Properties predicted by machine learning for possibly hypothetical materials:

ML-r2SCAN meta-GGA run on YRhSn5 (space group P4/mmm, tetragonal) finished: lowest plasmon energy = 14.2 eV
ML-r2SCAN meta-GGA run on Ti2Pd3 (space group Cmcm) finished: lowest plasmon energy = 10.7 eV
ML-r2SCAN meta-GGA run on LaIr4B4 (space group P42/n) finished: lowest plasmon energy = 18.7 eV
ML-r2SCAN meta-GGA run on Sr2Au6InSc (space group P-3m1, trigonal) finished: lowest plasmon energy = 9.8 eV
ML-r2SCAN meta-GGA run on Ca2CuSi3 (space group Fmmm, orthorhombic) finished: lowest plasmon energy = 14.1 eV
ML-r2SCAN meta-GGA run on ZrScCu11Rh2Au9 (space group P3m1, trigonal) finished: lowest plasmon energy = 11.7 eV
ML-r2SCAN meta-GGA run on Sr2La4Sc3Al3Ga7 (space group Pnma, orthorhombic) finished: lowest plasmon energy = 12.7 eV
ML-r2SCAN meta-GGA run on ScZrIn (space group P63/mmc) finished: lowest plasmon energy = 13.7 eV
ML-r2SCAN meta-GGA run on Dy4PdAgIn2 (space group R-3m, rhombohedral) finished: lowest plasmon energy = 12.0 eV
ML-r2SCAN meta-GGA run on ZrNbMoRh (space group F-43m, cubic) finished: lowest plasmon energy = 11.2 eV
ML-r2SCAN meta-GGA run on Ce3AgPt3Ge2 (space group P-62m, hexagonal) finished: lowest plasmon energy = 13.5 eV
ML-r2SCAN meta-GGA run on Y3ZnCu3Ag8Pd3Se3 (space group Immm, orthorhombic) finished: lowest plasmon energy = 11.1 eV
ML-r2SCAN meta-GGA run on Ba2Pt3Ag (space group P21/m) finished: lowest plasmon energy = 9.9 eV
ML-r2SCAN meta-GGA run on V8Ir3Ru21 (space group P-6m2, hexagonal) finished: lowest plasmon energy = 10.6 eV
ML-r²SCAN+rVV10 run on C12H2AgBr2As4 (space group P2/c, monoclinic) finished: lowest plasmon energy = 2.3 eV
ML-r2SCAN meta-GGA run on Ba3Mg9Zn2 (space group Immm, orthorhombic) finished: lowest plasmon energy = 9.2 eV
ML-r2SCAN meta-GGA run on ScPd4ZnGa2 (space group P-1, triclinic) finished: lowest plasmon energy = 12.9 eV
ML-r2SCAN meta-GGA run on Tb2RhSi3 (space group P6/mmm, hexagonal) finished: lowest plasmon energy = 16.1 eV
ML-r2SCAN meta-GGA run on La2PdPt3 (space group R-3m, rhombohedral) finished: lowest plasmon energy = 11.4 eV
ML-r2SCAN meta-GGA run on La2AuSn3 (space group P3m1, trigonal) finished: lowest plasmon energy = 12.3 eV
ML-r2SCAN meta-GGA run on Pt6AuIn8 (space group R-3, rhombohedral) finished: lowest plasmon energy = 12.3 eV
ML-r2SCAN meta-GGA run on Zr5Sc5V2Fe4 (space group P2/m, monoclinic) finished: lowest plasmon energy = 14.5 eV
ML-r2SCAN meta-GGA run on Nd3B2N4 (space group Immm, orthorhombic) finished: lowest plasmon energy = 12.3 eV
ML-r2SCAN meta-GGA run on Sc6GeSb2 (space group P-62m, hexagonal) finished: lowest plasmon energy = 15.6 eV
ML-r2SCAN meta-GGA run on Ta3TiC2As2 (space group P3m1, trigonal) finished: lowest plasmon energy = 22.1 eV
ML-r2SCAN meta-GGA run on TiAu6Mn2 (space group C2/m, monoclinic) finished: lowest plasmon energy = 11.3 eV
ML-r2SCAN meta-GGA run on ScNaCuGa (space group F-43m) finished: lowest plasmon energy = 12.5 eV
ML-r2SCAN meta-GGA run on La2Pd3Ge3 (space group Pmmn, orthorhombic) finished: lowest plasmon energy = 13.4 eV
ML-r2SCAN meta-GGA run on Er5Mn5Sn3Ge2 (space group P63/mcm) finished: lowest plasmon energy = 15.3 eV
ML-r2SCAN meta-GGA run on CaPdIn3 (space group I4mm, tetragonal) finished: lowest plasmon energy = 11.2 eV
ML-r²SCAN+rVV10 run on Ga2ScS (space group R-3m, rhombohedral) finished: lowest plasmon energy = 16.1 eV
ML-r2SCAN meta-GGA run on VRhAl2 (space group P4/mmm, tetragonal) finished: lowest plasmon energy = 19.3 eV